Estimates for ideal, clean interfaces

With ML-predicted r²SCAN+rVV10, we obtain for Y6WO12(11-20) [R-3] covered by Ag(110) [Fm-3m] (remark: this method failed a lab check: work of separation) a work of separation of 0.82 J/m².
With ML-predicted r²SCAN+rVV10, we obtain for P6/mmm ZrB2(0001) on Fm-3m LaSe(100) a work of separation of 2.67 J/m².
With ML-predicted r²SCAN+rVV10, we obtain for PtAl(110) [P213] covered by Ag(111) [Fm-3m] a work of separation of 2.25 J/m².
Calculations on V2AlC(10-10) [P63/mmc] covered by NbRu(110) [P4/mmm] with ML-predicted r²SCAN+rVV10 yield a work of separation of 3.15 J/m².
Calculations on LaPt2(110) [Fd-3m] covered by MgPd(110) [Pm-3m] with ML-predicted r²SCAN+rVV10 yield a work of separation of 2.37 J/m².
With ML-predicted r²SCAN+rVV10, we obtain for Fm-3m HgF2(111) on Immm Sr2PdO3(001) a work of separation of 1.24 J/m².
Calculations on Ti2AlC(0001) [P63/mmc] covered by HfTe5(010) [Cmcm] with ML-predicted r²SCAN+rVV10 yield a work of separation of 2.34 J/m².
Calculations on Fm-3m Ca(110) on P6/mmm ZrB2(10-11) with ML-predicted r²SCAN+rVV10 yield a work of separation of 1.96 J/m².
Calculations on Pnma CuSbS2(001) on Pmc21 ScAlN2(100) [wurtzite (11-20)] with ML-predicted r²SCAN+rVV10 yield a work of separation of 1.02 J/m².
Calculations on the SiO2(001) (α-cristobalite structure)–Rh(001) interface with ML-predicted r²SCAN+rVV10 (remark: this method failed a lab check: a work of adhesion's change between two substrates) yield a work of separation of 2.19 J/m².
With ML-predicted r²SCAN+rVV10, we obtain for I4/mcm Mo5Ge3(101) on P42/mnm MoO2(101) a work of separation of 2.76 J/m².
Calculations on the NaF(001) (rock salt structure)–Be(0001) interface with ML-predicted r²SCAN+rVV10 (remark: this method failed a lab check: a work of adhesion's change between two substrates) yield a work of separation of 0.31 J/m².
With ML-predicted r²SCAN+rVV10, we obtain for CaCrO4(100) [I41/amd] covered by Ge4As2Te7(0001) [R-3m] a work of separation of 0.34 J/m².
Calculations on C2/c Ta2O5(100) on P21/c Pb2O3(10-2) with ML-predicted r²SCAN+rVV10 yield a work of separation of 0.85 J/m².
Calculations on P42/mnm IrO2(110) on I4/mcm CoSn2(110) with ML-predicted r²SCAN+rVV10 yield a work of separation of 2.27 J/m².
Calculations on Ti5Si3(10-10) [P63/mcm] covered by TiRu(110) [Pm-3m] with ML-predicted r²SCAN+rVV10 yield a work of separation of 5.02 J/m².